Estimates for ideal, clean interfaces

{"compound": "Cmce Ga(001) on F-43m AlAs(110)", "method": "ML-estimated r2SCAN+rVV10", "remark": "this method failed a lab check: work of separation", "work of separation per unit area [J/m²]": 0.9}
{"compound": "cubic SnTe(100) with a cubic V₃Sn(100) overlayer", "method": "ML-estimated r2SCAN+rVV10", "remark": "this method failed a lab check: work of separation", "work of separation per unit area [J/m²]": 1.9}
{"compound": "Ta-terminated TaN(0001) (tungsten carbide structure)–Pb(111) interface", "method": "ML-estimated r2SCAN+rVV10", "remark": "this method has passed no lab check, and failed one on pairs that react", "interface separation energy [J/m²]": 3}
{"compound": "orthorhombic Si₂CN₄(100) with a C40 NbGe₂(101̄0) overlayer", "method": "ML-estimated r2SCAN+rVV10", "remark": "this method failed a lab check: work of separation", "work of separation per unit area [J/m²]": 1.8}
{"compound": "Pnnm CaBr2(100) on Pnma BiF3(100)", "method": "ML-estimated r2SCAN+rVV10", "work of separation per unit area [J/m²]": 0.8}
{"compound": "Fm-3m GeTe(110) on P4mm PbTiO3(100)", "method": "ML-estimated r2SCAN+rVV10", "work of separation per unit area [J/m²]": 0.6}
{"compound": "Pm-3m ScPt3(110) on F-43m TiNiSn(110)", "method": "ML-estimated r2SCAN+rVV10", "remark": "this method failed a lab check: work of separation", "work of separation per unit area [J/m²]": 4.4}
{"compound": "orthorhombic AlInN₂(100) [wurtzite (11-20)] with a cubic ScPd₃(100) overlayer", "method": "ML-estimated r2SCAN+rVV10", "remark": "this method failed a lab check: work of separation", "work of separation per unit area [J/m²]": 3.7}
{"compound": "tetragonal Cr₅B₃(001) with a hexagonal TiSe(101̄0) overlayer", "method": "ML-estimated r2SCAN+rVV10", "work of separation per unit area [J/m²]": 3.5}
{"compound": "cubic TaN(100) with a tetragonal Zr₃Te(100) overlayer", "method": "ML-estimated r2SCAN+rVV10", "work of separation per unit area [J/m²]": 2.3}
{"compound": "rock-salt KI(100) with an antiperovskite Sr₃BiN(100) overlayer", "method": "ML-estimated r2SCAN+rVV10", "work of separation per unit area [J/m²]": 0.5}
{"compound": "Ti-terminated Ti₃SiC₂(0001) (312 MAX type)–CuPd(110) interface", "method": "ML-estimated r2SCAN+rVV10", "remark": "this method has passed no lab check, and failed one on pairs that react", "interface separation energy [J/m²]": 4.7}